## RbPbF3 [Pm-3m]
ML-r²SCAN+rVV10 results
predicted band gap: 2.95 eV

## Zn₂In₃Ag₃F₁₂ [Cmm2]
ML-r²SCAN results
predicted band gap: 0.59 eV